Surrogate-model predictions

wurtzite GaN, missing Ga atom next to a Li interstitial / ML-estimated HSE06 / binding energy (positive if they attract) (between neutral defects): 3.62 eV
rhombohedral LaAlO3, extra Be atom between lattice sites directly beside a single In atom replacing La / ML-predicted HSE06 / binding energy associated with In_La(0) + Be_i(0) → In_La–Be_i(0): 0.74 eV